A fitted model's guesses for real and hypothetical materials (not calculations):

Formula  Symmetry  Theory  Cohesive energy [eV/atom]
indium aluminum oxide In$_2$AlO$_6$  #60  ML-r2SCAN meta-GGA  4.58
intermetallic RhPdPt  #63  ML-r2SCAN meta-GGA  5.10
copper manganese tin selenide CuMnSn$_2$Se$_5$  #36  ML-r2SCAN meta-GGA  3.31
Y2MgNpO6  P-1  ML-r2SCAN meta-GGA  6.68
ScInGa$_2$Ge$_2$O$_{10}$  #2  ML-r2SCAN meta-GGA  5.23
strontium aluminum magnesium germanide Sr$_3$Al$_2$MgGe  #44  ML-r2SCAN meta-GGA  2.93
intermetallic Sr$_3$Al$_2$  #15  ML-r2SCAN meta-GGA  2.66
intermetallic La$_2$YPd$_3$Al$_4$  #160  ML-r2SCAN meta-GGA  4.65
intermetallic RhGaCo  #46  ML-r2SCAN meta-GGA  4.64
La$_4$IrTe$_2$Se  #10  ML-r2SCAN+rVV10  5.74
intermetallic Ca$_3$Au$_3$Al$_8$  #12  ML-r2SCAN meta-GGA  3.76
HfSeTa$_3$  #62  ML-r2SCAN+rVV10  7.28
calcium amidoborane (CaB$_2$N$_2$H$_{10}$)  #5  ML-r2SCAN+rVV10  3.67
BaSrAlSi$_2$O$_2$S$_4$F$_3$  #115  ML-r2SCAN meta-GGA  5.26
intermetallic MnMg  #187  ML-r2SCAN+rVV10  2.59
Rb$_6$Zr$_4$Te$_2$O$_5$  #156  ML-r2SCAN meta-GGA  4.55
BPO$_2$S$_2$  #1  ML-r2SCAN meta-GGA  4.97
CdCaGeO$_4$  #62  ML-r2SCAN meta-GGA  4.79
intermetallic Hf$_8$RhAg$_3$  #123  ML-r2SCAN meta-GGA  5.65
Si$_4$As$_3$H$_{12}$C$_4$O$_5$  #147  ML-r2SCAN+rVV10  4.40
CsRb2Fe3Te6  Cm  ML-r2SCAN meta-GGA  3.09
Ba$_2$ZrHg$_2$Pb$_4$OF$_{18}$  #4  ML-r2SCAN meta-GGA  4.32
Na$_7$Bi$_2$Sb$_2$S$_7$  #1  ML-r2SCAN+rVV10  3.16
NaScOsH6  P3m1  ML-r2SCAN meta-GGA  3.46